{"formula": "Ni₂InS₃", "sg": "#65", "xc": "ML-HSE06", "predicted band gap Eg [eV]": 0.06}
{"formula": "RbAg4Cd8", "sg": "I4/mmm", "xc": "ML-r²SCAN", "predicted band gap Eg [eV]": 0.00}